Estimated by a model fitted to DFT

{"formula": "polar orthorhombic HfO2", "case": "Sn on Hf's site next to interstitial F", "xc": "surrogate HSE06", "binding energy (positive if they attract) (Fermi level at the conduction band's bottom) [eV]": 0.3}
{"formula": "4H-SiC", "case": "Sb_C-C_i complex", "xc": "estimated HSE06", "neutral binding energy [eV]": 1.51}